Lab notebook, p. 12: Zr0.88Ti0.12C, ML-estimated C12 = 96 GPa

Lab notebook, p. 12: Eu2Be2SiO7, ML-estimated C12 = 78 GPa